Task: estimate the ML-r²SCAN result for Sc8Ga16Ge7Ir (Cmcm).
Answer: shear elastic modulus 55 GPa

Q: What does ML-r²SCAN give for CeLaSrBaO6 (Pc)?
A: The shear elastic modulus is 41.1 GPa.

Q: What does ML-r2SCAN+rVV10 give for Ir2HgSe4 (Fd-3m)?
A: The shear elastic modulus is 33.9 GPa.

Q: What does ML-r²SCAN give for Ga3InMg (P21/c)?
A: The shear elastic modulus is 18.2 GPa.